According to ML-r2SCAN+rVV10, the F-43m GaAs(110)/P2$_1$/m MoTe$_2$(001) interface has a minimum atom–atom distance between film and substrate of 3.51 Å.
At the ML-r2SCAN+rVV10 level, Pm-3m SrTl(111) on Pmn21 Te2SO7(010) shows a minimum atom–atom distance between film and substrate of 2.41 Å.